# A fitted model's guesses for possibly hypothetical materials

Q: What does ML-r2SCAN give for Y2Pt3Sn5(103) in Pnma?
A: The specific surface energy is 0.92 J/m2.